Machine-learning estimates, not calculations

Calculations on Mo_C–V_C pair with charge +2 in SiC (space group F-43m) (3C) with surrogate HSE06 yield a hopping barrier for long-range diffusion of 5.88 eV.
With estimated HSE06, we obtain for a nearest-neighbor pair of an O vacancy and Ca on the Al site in θ-Al2O3 (remark: shallow levels aren't counted) a thermodynamic +1/-1 level above the valence band of 4.06 eV.
Calculations on Ru migration by the interstitial mechanism in ZnO (space group P63mc) (wurtzite, charge +4) with ML-predicted r2SCAN yield a kinetic barrier to long-range diffusion of 1.49 eV.
Calculations on Ba in interstitial configuration [+2] in anatase TiO2 with surrogate r2SCAN yield a migration enthalpy of 1.13 eV.
With ML-estimated HSE06, we obtain for B on Ge's site next to N on O's site in argutite (GeO2) (remark: shallow levels aren't counted) a transition level below conduction band (+2/-1) of 2.39 eV.
Calculations on vanadium hopping between interstitial positions in zircon-type HfSiO4 (space group I41/amd) (charge state +1) with ML-estimated DFT (r2SCAN) yield a migration barrier of 0.8 eV.
Calculations on Ti interstitial carrying total charge +1 in In0.5Ga0.5As, with In and Ga in alternate (001) planes (the real alloy is mostly random) with estimated HSE06 yield a hopping barrier for long-range diffusion of 0.99 eV.
Calculations on a nearest-neighbor pair of an extra, interstitial Li atom and a F_O substitution in tetragonal SrTiO3 with ML-HSE06 yield a binding energy (positive if they attract) (F_O(+1) + Li_i(+1) → F_O–Li_i(+2)) of -0.13 eV.
With ML-predicted HSE06, we obtain for the Y_B substitutional defect in the first coordination shell of Zn substituting for B in zinc-blende BAs (remark: shallow levels aren't counted) a transition level above valence band (+1/-1) of 0.29 eV.
Calculations on K on the Ga site paired with a Ga vacancy carrying total charge -5 in GaP (zinc-blende) with ML-predicted r2SCAN yield a migration enthalpy of 2.34 eV.
With estimated HSE06, we obtain for C on the Ga sublattice and one Ca atom in place of a host Ga atom side by side in wurtzite GaN (remark: shallow levels aren't counted) a transition level for +1/0 relative to the VBM of 0.83 eV.
With estimated HSE06, we obtain for the Ga-on-Zr substitution adjacent to the O interstitial in m-ZrO2 a fixed-charge binding energy (q = +1) of 1.36 eV.
With surrogate HSE06, we obtain for substitutional La on the Al site and Na at a site normally held by Al side by side in wurtzite AlN a binding energy (positive if they attract) (La_Al(0) + Na_Al(0) → La_Al–Na_Al(0)) of 0.57 eV.
With estimated HSE06, we obtain for Ta occupying one Zr site and As at a site normally held by O on neighbouring sites in HfZrO4 (space group Pc) (an ordered alloy) (remark: shallow levels aren't counted) a E(+2/0) − E_VBM of 2.29 eV.
Calculations on the O_i defect paired with the Y-on-In substitution at nearest-neighbour distance in zinc-blende InP with ML-predicted HSE06 yield a binding energy of the 0 complex of 0.32 eV.
Calculations on the Ba-on-B substitution in the first coordination shell of one La atom in place of a host B atom in hexagonal BN with surrogate HSE06 yield an energy gain upon Ba_B(0) + La_B(0) → Ba_B–La_B(0) of 1.44 eV.
With ML-estimated HSE06, we obtain for a Ni_i interstitial beside Cl at an O site in β-Ga2O3 a binding energy when E_F lies at mid-gap of -0.81 eV.
With ML-HSE06, we obtain for substitutional Zn on the Sn site paired with B on the Sn sublattice at nearest-neighbour distance in alpha-SnO a binding energy (positive if they attract) (B_Sn(0) + Zn_Sn(-1) → B_Sn–Zn_Sn(-1)) of 0.63 eV.
With ML-predicted HSE06, we obtain for a nearest-neighbor pair of W in place of one Zn atom and C substituting for S in zinc-blende ZnS (space group F-43m) (remark: shallow levels aren't counted) a ε(+1/0) referenced to the valence band edge of 0.84 eV.
With ML-HSE06, we obtain for an extra, interstitial Co atom beside Br on the Te site in zinc-blende CdTe a binding energy, neutral complex from neutral partners of -0.01 eV.
Calculations on Co at an interstitial site in the first coordination shell of interstitial Mn in c-Si with ML-predicted HSE06 yield a binding energy (positive if they attract) (Co_i(+1) + Mn_i(+1) → Co_i–Mn_i(+2)) of 0.06 eV.
Calculations on Si on Al's site next to Sr on Al's site in rhombohedral LaAlO3 with estimated HSE06 yield a binding energy evaluated at the conduction band's bottom of 0.33 eV.
Calculations on Ga(i)(-1) in β-Si3N4 with ML-estimated r2SCAN yield a hopping barrier for long-range diffusion of 0.23 eV.
With ML-predicted HSE06, we obtain for the Hf-on-Ga substitution adjacent to P on the Ga sublattice in cubic GaSb a stabilization energy of the pair in Hf_Ga(+1) + P_Ga(0) + e⁻ → Hf_Ga–P_Ga(0) of 0.32 eV.